formula & symmetry & case & method & remark & result \\
\hline
amorphous Al–Ta–O (30.1 at.% Al, 7.1 at.% Ta and 62.8 at.% O) & - & - & ML-DFT (r2SCAN) & a learned potential made the glass & zero-frequency dielectric constant 10 \\
GaSb/CdSe, (001) orientation, at the in-plane lattice constant of GaSb & - & - & ML-HSE06 + spin-orbit coupling & this method failed a lab check & valence band lineup (first layer measured from the second layer) 1.4 eV \\
monoclinic LiBaAlF$_6$ & P2$_1$/c, no. 14 & (011) face, from the bulk band edges & ML-DFT (r2SCAN) & - & IP 8.8 eV \\
triclinic Ga$_3$InTeSe$_3$ & P1, no. 1 & - & ML-r2SCAN+D4 & - & heat of formation -0.6 eV per atom \\
orthorhombic Er$_6$Cu$_2$Al & Immm, no. 71 & (110) face & ML-r2SCAN+rVV10 & - & E$_{vac}$ − E$_F$ 3.6 eV \\
Zn/AlGaN$_2$(0001) interface & - & - & ML-r2SCAN with HSE06 band edges & this method failed a lab check & Schottky barrier height for electrons 1.7 eV \\
amorphous Ge5Ga3Te92 & - & - & ML-r2SCAN+D3 & a learned potential made the glass & formation energy E$_f$ 0.1 eV per atom \\
Y3Ge & Cmcm & (010) surface & ML-DFT (r2SCAN) & - & E$_{vac}$ − E$_F$ 3.1 eV \\
Li2MnAl2CrO7 & P-1 & - & ML-DFT (r2SCAN) & - & G-modulus 97 GPa \\
tetragonal LaNi$_2$Sn$_2$ & P4/nmm, no. 129 & (112) face & ML-DFT (r2SCAN) & - & r2SCAN-calculated hydrogen adsorption energy ΔE_H -0.7 eV \\
orthorhombic AgNb$_2$ & Pmmn, no. 59 & - & ML-DFT (r2SCAN) & - & ħω_p 4.9 eV \\
YNi$_5$/BeTe(110) interface & - & - & ML-r2SCAN with HSE06 band edges & this method failed a lab check & Schottky barrier height for electrons 1.5 eV \\
tetragonal Ba$_3$Fe$_2$O$_6$ & I4/mmm, no. 139 & (001) face & ML-RPBE & - & OH adsorption energy using the revised PBE functional of Hammer, Hansen and Nørskov 1.1 eV \\
tetragonal Cu$_2$Zn$_3$ & P4/nmm, no. 129 & (103) face & ML-DFT (r2SCAN) & - & surface energy σ 1.2 J m-2 \\
CaHBr(001)/KO(110) junction, coincidence cell 2 & - & - & ML-r2SCAN+rVV10 with HSE06 band edges & - & valence band lineup (film measured from the substrate) -2.7 eV \\
Ni2MoO4 & Fddd & interstitial Na, in the growth that favours it most & ML-r2SCAN with HSE06 band edges & further charges may be stable & defect formation energy E^f for a mid-gap Fermi level 1.5 eV \\
In$_{0.1875}$Ga$_{0.8125}$As$_{0.125}$Sb$_{0.875}$/AlAs, (001) orientation, at the in-plane lattice constant of GaAs & - & - & ML-HSE06 + spin-orbit coupling & this method failed a lab check & conduction band lineup (second layer measured from the first layer) 0.0 eV \\
triclinic Ge$_2$B$_2$O$_7$ & P$\bar{1}$, no. 2 & - & ML-DFT (r2SCAN) & - & conduction-band effective mass 0.5 mₑ \\
cubic WMoN$_4$ & F$\bar{4}$3m, no. 216 & - & ML-hybrid DFT (HSE06) & - & high-frequency relative permittivity 7.1 \\
Na(110) on V-ended V3Si(001) (A15 structure) & - & - & ML-r2SCAN+rVV10 & this method failed a lab check & work of separation W$_{sep}$ 1.3 J m-2 \\
orthorhombic Y$_2$Al$_3$Rh & Pmm2, no. 25 & (111) face & ML-RPBE & - & H adsorption energy (RPBE) -0.6 eV \\
tetragonal Tl$_3$ZnBr$_5$ & I4/mcm, no. 140 & - & ML-r2SCAN+rVV10 & - & conduction-band effective mass 0.6 mₑ \\
hexagonal Ba$_3$HgVS$_7$ & P6$_3$, no. 173 & - & ML-DFT (r2SCAN) & without LO-TO splitting & highest Γ-point phonon frequency 469 cm-1 \\
amorphous Sb18Si14Te36Se32 & - & - & ML-r2SCAN+rVV10 & a learned potential made the glass & elastic modulus 16 GPa \\
BeS(100)/cubic SrZrO$_3$(110) junction, coincidence cell 2 & - & - & ML-r2SCAN+rVV10 with HSE06 band edges & - & valence band lineup (film measured from the substrate) 1.6 eV \\
ScIr on β-Ga2O3(001) & - & - & ML-DFT (r2SCAN) & - & areal energy density of the interface -1.6 J m-2 \\
Ni(001) on PdCoO2(01−11) (delafossite structure) & - & - & ML-r2SCAN+rVV10 & this method failed a lab check & work of separation W$_{sep}$ 3.0 J m-2 \\
amorphous AsS (atomic ratio As:S = 23:77) & - & - & ML-r2SCAN+D3 & a learned potential made the glass & formation energy E$_f$ 0.0 eV per atom \\
amorphous Si–Sr–La–O–N (22.7 at.% Si, 15 at.% Sr, 2.8 at.% La, 49.4 at.% O and 10.1 at.% N) & - & - & ML-hybrid DFT (HSE06) & a learned potential made the glass & predicted E$_{gap}$ (incl. tail states) 4.4 eV \\
monoclinic C$_6$H$_{12}$N$_4$OS & Pm, no. 6 & (101) face, from the bulk band edges & ML-hybrid DFT (HSE06) & - & IP 6.2 eV \\
monoclinic NaAlP$_2$O$_7$ & C2, no. 5 & - & ML-hybrid DFT (HSE06) & - & high-frequency relative permittivity 2.6 \\
tetragonal Sc$_2$Ge$_2$O$_7$ & P4$_3$2$_1$2, no. 96 & - & ML-hybrid DFT (HSE06) & - & high-frequency relative permittivity 3.6 \\